Rough figures, taken from calculations and perturbed at random

With approximate DFT (r2SCAN), we obtain for Sn_i migration in AlN (aluminum nitride) (net charge 0) (remark: r2SCAN's barrier changed by +0.33 eV from the smaller supercell to the larger, so it may not be converged in the cell's size) a migration barrier (within the (0 0 1) plane) of 1.55 eV.
With approximate DFT (r2SCAN), we obtain for Fe_i migration in ZnO (zinc oxide) (doubly positive, unpaired electrons: 4) a migration barrier (within the (0 0 1) plane) of 0.7 eV.